This document contains no calculations or measurements, only machine-learned estimates of what each named method would give. Some random noise has been added.

We consider a vacant site bordered by three S in substitutional positions in germanium, for which the ML-HSE06 full dissociation energy (cost of separating the cluster into a vacancy and individual dopants, all neutral) is 6.6 eV.
The short answer is that the ML-HSE06 interstitial binding energy (relative to the existing neutral cluster and a distant neutral interstitial, positive if bound) for the Pd interstitial trapped by the vacancy-dopant cluster Te3V in germanium is about 1.4 eV.
We report the ML-HSE06 attachment energy (one extra neutral interstitial joining a neutral cluster, positive if bound) for Ag at an interstitial site added to the dopant-decorated vacancy As2V in Ge as 3.1 eV.
The ML-HSE06 result for the overall binding energy of a vacancy whose nearest neighbours include two Si and two P in germanium (remark: all defects neutral) is 2.2 eV.
For a substitutional O atom and Nb at a site normally held by Ge side by side in germanium (remark: all defects neutral), ML-HSE06 gives the defect-defect binding energy as 2.4 eV.
With ML-HSE06, the stepwise interstitial binding energy for an interstitial Ru atom attached to the vacancy-centred Sb4V cluster in germanium (remark: all defects neutral) is 1.66 eV.
